These calculated values have been blurred a little, so none is exact

According to approximate hybrid DFT (HSE06), a defect pair of silicon incorporated on the gallium sublattice and nitrogen incorporated on the oxygen sublattice in GaInO4Zn (P2/m) (ordered mixed crystal) has a binding energy for neutral defects (isolated defects minus complex) of 1.09 eV.

At the approximate hybrid DFT (HSE06) level, a defect pair of zirconium incorporated on the hafnium sublattice and tantalum incorporated on the hafnium sublattice in m-HfO2 shows a binding energy for E_F = E_v + E_g/2 (isolated defects minus complex) of 0.06 eV.

At the approximate hybrid DFT (HSE06) level, a defect pair of a silicon vacancy and germanium incorporated on the silicon sublattice in 4H-CSi (remark: Ge_Si–v_Si can rearrange into a lower defect; v_Si can rearrange into a lower defect) shows a binding energy for Ge_{Si}^{0} + V_{Si}^{1-} → (Ge_{Si}-V_{Si})^{1-} (isolated defects minus complex) of 0.1 eV.

At the approximate hybrid DFT (HSE06) level, a defect pair of a molybdenum vacancy and tantalum incorporated on the molybdenum sublattice in molybdenite (MoS2) (P63/mmc) (remark: Ta_Mo–v_Mo(-3) may not be converged; v_Mo(-3) may not be converged) shows a binding energy for n-type limit, E_F = E_c (isolated defects minus complex) of -1.07 eV.

According to approximate hybrid DFT (HSE06), a defect pair of nitrogen incorporated on the oxygen sublattice and indium incorporated on the tin sublattice in cassiterite (O2Sn) has a binding energy for In_{Sn}^{1-} + N_{O}^{0} → (In_{Sn}-N_{O})^{1-} (isolated defects minus complex) of 0.01 eV.

According to approximate hybrid DFT (HSE06), a defect pair of zirconium incorporated on the aluminum sublattice and sulfur incorporated on the nitrogen sublattice in wurtzite AlN (P63mc) has a binding energy for E_F = E_v + E_g/2 (isolated defects minus complex) of -0.75 eV.

According to approximate hybrid DFT (HSE06), a defect pair of an interstitial hydrogen atom and a silicon antisite on the hafnium site in zircon-type HfO4Si has a binding energy for Si_{Hf}^{1+} + H_{i}^{1+} → (Si_{Hf}-H_{i})^{2+} (isolated defects minus complex) of 0.78 eV.

According to approximate hybrid DFT (HSE06), Fe on Ga's site next to Li on Ga's site in wurtzite GaN (P63mc) has a binding energy for Fe_{Ga}^{0} + Li_{Ga}^{1+} → (Fe_{Ga}-Li_{Ga})^{1+} (isolated defects minus complex) of 0.38 eV.

At the approximate hybrid DFT (HSE06) level, a defect pair of phosphorus incorporated on the silicon sublattice and carbon incorporated on the silicon sublattice in beta-N4Si3 (P63/m) shows a binding energy for neutral defects (isolated defects minus complex) of 2.11 eV.

At the approximate hybrid DFT (HSE06) level, a defect pair of silicon incorporated on the indium sublattice and hafnium incorporated on the indium sublattice in bixbyite In2O3 shows a binding energy for Hf_{In}^{1+} + Si_{In}^{1+} → (Hf_{In}-Si_{In})^{2+} (isolated defects minus complex) of 0.23 eV.

According to approximate hybrid DFT (HSE06), a defect pair of the oxygen self-interstitial and the oxygen self-interstitial in ordered Hf0.5Zr0.5O2 (Pc) (ordered mixed crystal) (remark: the host may rearrange around O_i–O_i(+4); O_i–O_i(+4) may not be converged; the host may rearrange around O_i(+2)) has a binding energy for O_{i}^{2+} + O_{i}^{2+} → (O_{i}-O_{i})^{4+} (isolated defects minus complex) of 0.72 eV.

According to approximate hybrid DFT (HSE06), a defect pair of an interstitial hydrogen atom and phosphorus at a substitutional site in diamond-cubic Ge (Fd-3m) has a binding energy for P_{Ge}^{1+} + H_{i}^{1-} → (P_{Ge}-H_{i})^{0} (isolated defects minus complex) of 0.97 eV.

At the approximate hybrid DFT (HSE06) level, a defect pair of the silicon self-interstitial and phosphorus at a substitutional site in diamond cubic Si (remark: P_Si–Si_i(-1) has rearranged away from the named sites) shows a binding energy for P_{Si}^{1+} + Si_{i}^{1-} + e⁻ → (P_{Si}-Si_{i})^{1-} (isolated defects minus complex) of 1.49 eV.

According to approximate hybrid DFT (HSE06), a defect pair of nitrogen incorporated on the oxygen sublattice and germanium incorporated on the yttrium sublattice in cubic O3Y2 has a binding energy for Ge_{Y}^{1+} + N_{O}^{1-} → (Ge_{Y}-N_{O})^{0} (isolated defects minus complex) of 0.97 eV.

At the approximate hybrid DFT (HSE06) level, Ge on Si's site next to Ge on Si's site in α-quartz SiO2 (P3221) (remark: Ge_Si–Ge_Si(-2) has rearranged away from the named sites; some electrons of Ge_Si–Ge_Si(-2) may be the host's own; the host may rearrange around Ge_Si–Ge_Si(-2)) shows a binding energy for Ge_{Si}^{1-} + Ge_{Si}^{1-} → (Ge_{Si}-Ge_{Si})^{2-} (isolated defects minus complex) of 0.24 eV.

According to approximate hybrid DFT (HSE06), a defect pair of a silicon vacancy and phosphorus incorporated on the silicon sublattice in zircon-type O4SiZr (remark: the host may rearrange around P_Si–v_Si(+3); P_Si–v_Si(+3) has rearranged away from the named sites; P_Si–v_Si can rearrange into a lower defect; a lower state of P_Si–v_Si(+3) may be missing; v_Si(0) can rearrange into a lower defect; the host may rearrange around v_Si(0); v_Si can rearrange into a lower defect) has a binding energy for P_{Si}^{1+} + V_{Si}^{0} + 2 h⁺ → (P_{Si}-V_{Si})^{3+} (isolated defects minus complex) of 1.88 eV.

At the approximate hybrid DFT (HSE06) level, a tin-vacancy complex in cubic diamond (C) shows a binding energy for Sn_{C}^{0} + V_{C}^{0} → (Sn_{C}-V_{C})^{0} (isolated defects minus complex) of 9.32 eV.

According to approximate hybrid DFT (HSE06), a defect pair of zirconium incorporated on the gallium sublattice and fluorine incorporated on the oxygen sublattice in beta-Ga2O3 has a binding energy for F_{O}^{1+} + Zr_{Ga}^{1+} → (F_{O}-Zr_{Ga})^{2+} (isolated defects minus complex) of -0.45 eV.

According to approximate hybrid DFT (HSE06), a defect pair of nitrogen incorporated on the oxygen sublattice and magnesium incorporated on the zinc sublattice in zincite (OZn) has a binding energy for Mg_{Zn}^{0} + N_{O}^{0} → (Mg_{Zn}-N_{O})^{0} (isolated defects minus complex) of -0.45 eV.

According to approximate hybrid DFT (HSE06), a defect pair of boron incorporated on the germanium sublattice and boron incorporated on the germanium sublattice in zinc-blende Si0.5Ge0.5 (ordered mixed crystal) has a binding energy for E_F = E_v + E_g/2 (isolated defects minus complex) of -0.27 eV.

According to approximate hybrid DFT (HSE06), Ga on As's site next to In on Ga's site in zinc-blende GaAs (F-43m) has a binding energy for neutral defects (isolated defects minus complex) of -0.1 eV.

According to approximate hybrid DFT (HSE06), a defect pair of an interstitial hydrogen atom and oxygen incorporated on the arsenic sublattice in cubic AlAs has a binding energy for n-type limit, E_F = E_c (isolated defects minus complex) of 0.76 eV.

According to approximate hybrid DFT (HSE06), a defect pair of an indium vacancy and carbon incorporated on the phosphorus sublattice in zinc-blende InP (F-43m) (remark: C_P–v_In(+1) can rearrange into a lower defect; C_P–v_In can rearrange into a lower defect; v_In(0) can rearrange into a lower defect; the host may rearrange around v_In(0); v_In can rearrange into a lower defect) has a binding energy for C_{P}^{1-} + V_{In}^{0} + 2 h⁺ → (C_{P}-V_{In})^{1+} (isolated defects minus complex) of 2.77 eV.

At the approximate hybrid DFT (HSE06) level, a defect pair of chlorine incorporated on the oxygen sublattice and chlorine incorporated on the oxygen sublattice in cuprite (Cu2O) (remark: the host may rearrange around Cl_O(-1)) shows a binding energy for Cl_{O}^{1-} + Cl_{O}^{1+} → (Cl_{O}-Cl_{O})^{0} (isolated defects minus complex) of 1.28 eV.